hexagonal KSr(CO3)Cl (#187) by ML-DFT-HSE06 => index of refraction 1.548
tetragonal Ce2O2Te (#139) by ML-DFT-HSE06 => index of refraction 2.45
rhombohedral Zn2In2O5 (#160) by ML-DFT-HSE06 => index of refraction 1.98
monoclinic BNbO4 (#11) by ML-r2SCAN, of the electrons alone, at long wavelengths => index of refraction 2.15
orthorhombic TiOI (#59) by ML-DFT-HSE06 => index of refraction 2.21
trigonal Si8BC6N (#145) by ML-r2SCAN, of the electrons alone, at long wavelengths => index of refraction 2.66
rhombohedral Li20Al4H7F25 (#146) by ML-DFT-HSE06 => index of refraction 1.414
MnAlF5 (Immm) by ML-HSE06, on the structure from r2SCAN+U, of the electrons alone, at long wavelengths => index of refraction 1.420
triclinic Tl2V8CuIr2O24 (#1) by ML-r2SCAN+U and HSE06 => index of refraction 2.25
tetragonal RbFeAs (#129) by ML-DFT-HSE06 => index of refraction 2.87
rhombohedral ZnGeTe2 (#160) by ML-r2SCAN and PBEsol+U => index of refraction 4.07
monoclinic KNiSi2O6 (#15) by ML-DFT-HSE06 => index of refraction 1.88
ScIn2Ga4N7 (Pc) by ML-r2SCAN, of the electrons alone, at long wavelengths => index of refraction 2.46
triclinic Pb2ZrSiO6 (#2) by ML-r2SCANh, of the electrons alone, at long wavelengths => index of refraction 2.15
monoclinic Sr2Sc2Ge4O13 (#11) by ML-B3LYP, of the electrons alone, at long wavelengths => index of refraction 1.78
TlAsO3 (P21/c) by ML-DFT-HSE06 => index of refraction 1.87
monoclinic Ti2BeV2CuO12 (#4) by ML-HSE06, on the structure from r2SCAN, of the electrons alone, at long wavelengths => index of refraction 2.52
LaHfO2N oxynitride perovskite by ML-HSE06, of the electrons alone, at long wavelengths => index of refraction 2.37
monoclinic Sr2Nb6NiO18 (#12) by ML-DFT-HSE06 => index of refraction 2.21
Cu2HfF8 (I222) by ML-r2SCAN and HSE06 => index of refraction 1.523
Sr(NbF6)2 (P212121) by ML-DFT-HSE06 => index of refraction 1.490
CaAs2O6 (R-3) by ML-DFT-HSE06 => index of refraction 1.80
monoclinic GdBrF2 (#11) by ML-DFT-r2SCAN => index of refraction 1.85
triclinic TiOCl (#1) by ML-r2SCAN+U+rVV10 and HSE06 => index of refraction 2.01
monoclinic Rb2TiGe3Cl6O24 (#11) by ML-DFT-r2SCAN => index of refraction 1.665
triclinic BeZnSi2As4 (#1) by ML-DFT-HSE06 => index of refraction 3.16
triclinic Ba4PdTi3O12 (#2) by ML-DFT-r2SCAN => index of refraction 2.43
triclinic BaHfSi3O9 (#1) by ML-DFT-HSE06 => index of refraction 1.655
rhombohedral Ti3Nb6NiBiP3O24 (#161) by ML-r2SCAN+U and HSE06 => index of refraction 2.33
triclinic ErBO3 (#2) by ML-PBE0, of the electrons alone, at long wavelengths => index of refraction 1.78
monoclinic Cu2ZnTeO6 (#15) by ML-DFT-HSE06 => index of refraction 2.04
monoclinic Ra2In2Si4O13 (#15) by ML-DFT-HSE06 => index of refraction 1.74